{"compound": "a-Si₂₄.₁Sr₁₆.₈O₄₇.₃N₁₁.₈", "method": "ML-r²SCAN", "remark": "a learned potential made the glass", "predicted gap with tail states [eV]": 3.39}
{"compound": "Mg/Ti-doped SiO2 glass (7 cation % Mg and 7 cation % Ti)", "method": "ML-HSE", "remark": "a learned potential made the glass", "predicted gap with tail states [eV]": 4.74}
{"compound": "a-GeSiSeS (atomic ratio Ge:Si:Se:S = 7:4:86:3)", "method": "ML-HSE", "remark": "a learned potential made the glass", "predicted gap without tail states [eV]": 2.34}
{"compound": "amorphous As13Se87", "method": "ML-r²SCAN+D3", "remark": "a learned potential made the glass", "predicted gap without tail states [eV]": 1.61}
{"compound": "a-Al₂₃.₄Si₁₆Ca₁.₆O₃₈.₉N₂₀", "method": "ML-r²SCAN", "remark": "a learned potential made the glass", "predicted gap with tail states [eV]": 3.34}
{"compound": "a-Si₂₅.₉Mg₁₁.₁O₆₃", "method": "ML-r²SCAN", "remark": "a learned potential made the glass", "predicted gap with tail states [eV]": 4.40}
{"compound": "amorphous Si47La34Al19 oxide", "method": "ML-r²SCAN", "remark": "a learned potential made the glass", "predicted gap with tail states [eV]": 4.47}
{"compound": "amorphous Y85Ti15 oxide", "method": "ML-r²SCAN", "remark": "a learned potential made the glass", "predicted gap with tail states [eV]": 3.55}
{"compound": "amorphous Si71Mo29 oxide", "method": "ML-HSE", "remark": "a learned potential made the glass", "predicted gap with tail states [eV]": 4.55}
{"compound": "a-GeAsSe (atomic ratio Ge:As:Se = 53:21:26)", "method": "ML-HSE", "remark": "a learned potential made the glass", "predicted gap without tail states [eV]": 1.56}
{"compound": "a-GaGeAsTe (atomic ratio Ga:Ge:As:Te = 6:18:47:29)", "method": "ML-HSE", "remark": "a learned potential made the glass", "predicted gap without tail states [eV]": 1.47}
{"compound": "a-Si₂₆.₄Ti₄.₄La₁.₇Y₁.₄O₆₆.₂", "method": "ML-r²SCAN", "remark": "a learned potential made the glass", "predicted gap with tail states [eV]": 3.55}
{"compound": "a-AlAsSe (atomic ratio Al:As:Se = 17:22:61)", "method": "ML-HSE", "remark": "a learned potential made the glass", "predicted gap without tail states [eV]": 2.32}
{"compound": "a-Y₁₆Si₁₁.₅Ta₉.₆O₄₆.₅N₁₆.₄", "method": "ML-HSE", "remark": "a learned potential made the glass", "predicted gap with tail states [eV]": 3.93}
{"compound": "amorphous Si84La16 oxynitride with 21% N", "method": "ML-HSE", "remark": "a learned potential made the glass", "predicted gap with tail states [eV]": 4.67}
{"compound": "a-GeSbTeSe (atomic ratio Ge:Sb:Te:Se = 18:9:14:59)", "method": "ML-HSE", "remark": "a learned potential made the glass", "predicted gap without tail states [eV]": 1.98}